# Surrogate-model predictions for materials that may not exist (not simulated directly)

With ML-DFT-r2SCAN, we obtain for BiGaF6 (P-1) a mass per unit volume of 5.7 g/cc.
Calculations on Sr$_2$Tl$_3$In$_4$Sn (P$\bar{4}$m2) with ML-DFT-r2SCAN yield an ε$_2$^inter(0.5 eV) of 51.